Machine-learning estimates, not calculations

ML-estimated r2SCAN+rVV10 gives a film of orthorhombic ZrGeTe4(010) on tetragonal ZnSiAs2(110) an interfacial work of separation of 0.3 J m-2.
ML-estimated r2SCAN+rVV10 gives C(111) (diamond structure) covered by Au(111) (remark: this method failed its lab check) an interfacial work of separation of 0.8 J m-2.
ML-estimated r2SCAN+rVV10 gives a film of tetragonal Zr5Te4(110) on tetragonal Nb3Si2(100) an interfacial work of separation of 1.9 J m-2.
ML-estimated r2SCAN+rVV10 predicts that W(110) on Ti-ended Ti2SC(0001) (211 MAX structure) (remark: this method has passed no lab check, and failed one on pairs that react) has an interfacial work of separation of 5 J m-2.